Machine-learning estimates, not calculations

compound & space group & case & theory & result \\
\hline
monoclinic HfO2 & - & B_Hf substitutional defect and substitutional P on the O site side by side & ML-HSE06 & binding energy of the +4 complex 4.78 eV \\
wurtzite GaN & - & complex of substitutional hafnium on the gallium sublattice and niobium replacing a gallium atom & ML-predicted HSE06 & binding energy (positive if they attract) (Hf_Ga(+1) + Nb_Ga(0) → Hf_Ga–Nb_Ga(+1)) 0.33 eV \\
monoclinic ZrO2 & - & nearest-neighbor pair of Sr on the Zr site and substitutional Be on the Zr sublattice & ML-HSE06 & neutral binding energy 1.87 eV \\
ZB GaAs & - & Ni replacing a Ga atom beside a Cl_As substitution & estimated HSE06 & binding energy (positive if they attract) (Cl_As(0) + Ni_Ga(-1) → Cl_As–Ni_Ga(-1)) 0.57 eV \\
alpha-Al2O3 & - & Sb at an Al site paired with Zr in place of one Al atom & ML-HSE06 & binding energy (positive if they attract) (Sb_Al(-1) + Zr_Al(0) → Sb_Al–Zr_Al(-1)) 1.77 eV \\
α-quartz SiO2 & P3221 & first-neighbour pair formed by an interstitial Cr atom and C on the O sublattice & ML-predicted HSE06 & binding energy (positive if they attract) (Fermi level at the conduction band's bottom) 0.79 eV \\
quartz-type GeO2 & - & first-neighbour pair formed by C on the O sublattice and an interstitial Cr atom & ML-estimated HSE06 & defect-pair binding energy for C_O(0) + Cr_i(0) → C_O–Cr_i(0) 3.14 eV \\
hafnon, HfSiO4 & - & Ge on Si's site next to interstitial H & surrogate HSE06 & binding energy (positive if they attract) (between neutral defects) 0.69 eV \\
diamond-cubic Ge & Fd-3m & zinc in place of one germanium atom next to an extra, interstitial lithium atom & ML-HSE06 & binding energy evaluated at mid-gap 0.71 eV \\
3C-SiC & F-43m & N at a site normally held by Si immediately neighbouring substitutional Al on the Si site & estimated HSE06 & binding energy (positive if they attract) (between neutral defects) 2.45 eV \\
wurtzite AlN & P63mc & S atom occupying a N site beside K on the Al site & estimated HSE06 & pair binding energy for a Fermi level at mid-gap 1.35 eV \\
rock-salt MgO & - & nearest-neighbour configuration of B occupying one Mg site and Fe occupying one Mg site & ML-HSE06 & binding energy (attraction positive) for B_Mg(0) + Fe_Mg(0) → B_Mg–Fe_Mg(0) 1.05 eV \\